| Compound | Space group | Functional | Direction-averaged linear expansion coefficient αL(300 K) computed with the r2SCAN functional [10⁻⁶/K] |
|---|---|---|---|
| Zn2Fe3Si4 | #1 | ML-r2SCAN, quasi-harmonic to first order | 10.4 |